compound  space group  system  method  remark  (1+/0) donor level above the valence band [eV]
InLa3O6  Cmc21, orthorhombic  point defect La_In  ML-HSE06  further charges may be stable  0.8
zinc difluoride  Fm-3m, cubic  point defect Zn_i  ML-DD-RSH-CAM  further charges may be stable  8.4
Mg2BrCl3  R-3m  Se on Br's site  ML-r2SCAN+rVV10 with HSE06 band edges  further charges may be stable  1.4
ordered Mg0.125Cd0.875O  P3m1, trigonal  point defect H_i  ML-HSE06  further charges may be stable  1.4